Values estimated by a neural network for possibly hypothetical materials

When the (10-1) surface of Sr8NiAu2 (space group C2/m) is calculated with an ML model of the study of adsorption in HSE06 (starting from r²SCAN's structures), the adsorption energy E_ads of H at the HSE06 level is -0.67 eV. When the (110) surface of V3In (space group Pm-3n) is calculated with ML-r2SCAN, the surface energy σ is 2.04 J m-2. We ran ML-r2SCAN on amorphous Y0.47La0.29Ta0.24O1.74 (remark: a learned potential made the glass) and found that its per-atom formation energy is -3.43 eV atom⁻¹. We ran ML-r2SCAN on NaMgSO4 (space group P21/c) (at 300 K) and found that its lattice contribution to thermal conductivity in the isotopically pure limit is 1.94 W/mK. We ran ML-r2SCAN on CrRbO3Cl (space group P21/c) and found that its CBM effective mass is 14.5 m_e. We ran ML-HSE06 + SOC on InAsP (50% P)/InGaAs (18.75% In), (001) orientation, at the in-plane lattice constant of In0.5Al0.5As (remark: this method failed a lab check) and found that its E_c(second layer) - E_c(first layer) is 0.02 eV. We ran ML-r²SCAN+rVV10 on amorphous Ge29Sb24Se18Te29 (remark: a learned potential made the glass) and found that its mass density is 5.47 g/cm^3. We ran ML-r²SCAN+rVV10 with HSE06 band edges on 3C-Ag(111)/orthorhombic Sb2Se3(101) (remark: this method failed a lab check) and found that its n-type Schottky barrier height is 0.27 eV. When amorphous Al0.73Te0.27 is calculated with ML-r²SCAN+rVV10 (remark: a learned potential made the glass), the energy of formation ΔE_f is -0.07 eV atom⁻¹. We ran ML-r2SCAN on Rb3PO4 (space group Pnma) and found that its static relative permittivity is 7.2. We ran ML-r²SCAN with HSE06 band edges on Mn incorporated on the Sn sublattice (Mn(Sn)) in chalcopyrite SnMgP2 (remark: further charges may be stable) and found that its acceptor ionization energy (−/0) is 0.84 eV. We ran ML-r2SCAN on a (103)-oriented surface of Sc2RbCsO4 (space group P4/nmm) and found that its surface energy σ is 0.72 J m-2.